Learned estimates of DFT results for real and hypothetical materials.

We ran ML-r2SCAN with HSE06 band edges on a v_Pb center in Cs2PbCdSe4 (C2, monoclinic) (remark: further charges may be stable) and found that its E(0/1-) - E_VBM is 1.50 eV.
When largely disordered Ta3Al deposited on a-ZrO2 is calculated with ML-r2SCAN meta-GGA (remark: a learned potential made the glass; this method failed a lab check), the gate electrode EWF is 3.75 eV.
We ran ML-r2SCAN+rVV10 with HSE06 band edges on the carbon(0001) [P6_3/mmc]/KTbS2(10-14) [R-3m] interface (remark: this method failed a lab check; 4f levels left out) and found that its φ_Bn is 2.24 eV.
When Na3Er2PuS6 (C2/m, monoclinic) is calculated with ML-HSE06 hybrid DFT (remark: 4f levels left out), the estimated band-gap energy is 2.68 eV.